Output of a DFT surrogate (not simulated directly).

ML-r2SCAN+U run on Ca2O6TaW (space group #11) finished: mean electron mass = 1.47 m_e
ML-r2SCAN+rVV10 run on Se3SnZr (space group #62) finished: bulk modulus = 27.6 GPa
ML-r2SCAN run on K2B12F12·4H2O (space group #2) finished: electronic permittivity = 2.13
an ML model of a dielectric-dependent hybrid + spin-orbit coupling run on sodium tantalate/BaxPb1−xHfO3 (x = 0.5) heterostructure on a (001) LaScO3 substrate (remark: this method failed a lab check) finished: hole barrier from the first layer into the second = -0.53 eV
ML-r2SCAN+rVV10 with HSE06 band edges run on Bi3SbTe6 (space group #166), F substitutional on Te (F_Te) (remark: further charges may be stable) finished: transition level above valence band (+1/0) = 0.64 eV
ML-r2SCAN+rVV10 run on zirconium silicon selenide/tungsten disulfide monolayer finished: unrelaxed work of separation = 0.30 J/m²
ML-r2SCAN+rVV10 run on As2O11Te3 (space group #2) finished: hole mass = 2.72 m_e
ML-HSE06 run on molybdenum trioxide (space group #62), missing O atom (v_O) (remark: further charges may be stable) finished: transition level above valence band (+1/0) = 2.81 eV
ML-r2SCAN run on solid solution of calcium in aluminum at a temperature of 800 K finished: free energy of segregation to grain boundaries = -1.06 eV
ML-r2SCAN run on In3Hf2 (space group C2/m) finished: shear modulus = 46.2 GPa
ML-r2SCAN+rVV10 with HSE06 band edges run on P-6m2 GaSe(0001) on Ia-3 Sc2O3(100) finished: valence offset (film less substrate) = 1.61 eV
ML-r2SCAN run on BaFe3Ge2 (space group #191) finished: plasma frequency = 2.10 eV